Properties predicted by machine learning for materials that may not exist

We ran ML-DFT-r2SCAN on the (111̄) face of Lu1 Nb1 O4 in C2/c, no. 15 (from the bulk band edges) and found that its ionization energy is 5.95 eV.